Estimated by a model fitted to DFT

surrogate r2SCAN+rVV10 gives InBr(010) with a HoTl(100) overlayer (remark: this method failed a lab check: work of separation) a work of separation of 1.7 J/m². surrogate r2SCAN+rVV10 gives Fm-3m LuS(100) on Pnma ZrPtGe(100) a work of separation of 2.3 J/m². surrogate r2SCAN+rVV10 predicts that Cu$_{2}$SiS$_{3}$(010) with an YAg(110) overlayer (remark: this method failed a lab check: work of separation) has a work of separation of 2.2 J/m². surrogate r2SCAN+rVV10 predicts that HfSe$_{3}$(10-1) with an YAg(110) overlayer (remark: this method failed a lab check: work of separation) has a work of separation of 2.8 J/m². surrogate r2SCAN+rVV10 predicts that Ti(10-10) with a TiSi$_{2}$(010) (Cmcm) overlayer has a work of separation of 4.8 J/m². surrogate r2SCAN+rVV10 gives ScF$_{3}$(110) with a WS$_{2}$(0001) overlayer a work of separation of 0.2 J/m². surrogate r2SCAN+rVV10 predicts that the rock salt-structured LiF(110)–Co(0001) interface (remark: this method failed a lab check: a work of adhesion's change between two substrates) has a work of separation of 0.6 J/m². surrogate r2SCAN+rVV10 gives Pnma PtSi(011) on Cmce Ga(001) a work of separation of 1.6 J/m². surrogate r2SCAN+rVV10 predicts that RuGe(100) with an OsSi(100) overlayer has a work of separation of 4.8 J/m². surrogate r2SCAN+rVV10 gives HfIr$_{3}$(111) with a Hf$_{3}$Al$_{3}$C$_{5}$(0001) overlayer a work of separation of 4.6 J/m². surrogate r2SCAN+rVV10 gives I-42m V3S(101) on Pmn21 WTe2(001) a work of separation of 1.2 J/m². surrogate r2SCAN+rVV10 predicts that CuInS$_{2}$(110) with a HgCdTe$_{2}$(001) [zincblende (100)] overlayer has a work of separation of 0.3 J/m².